Estimated by a model fitted to DFT

Task: estimate the estimated r²SCAN+rVV10 result for tetragonal ZnGeAs2(110) with a cubic Mo(110) overlayer (remark: this method failed a lab check: work of separation).
Answer: work of separation 2.88 J/m²

Q: What does estimated r²SCAN+rVV10 give for hexagonal BeO(10-10) with an orthorhombic NiGe(011) overlayer (remark: this method failed a lab check: work of separation)?
A: The work of separation is 0.56 J/m².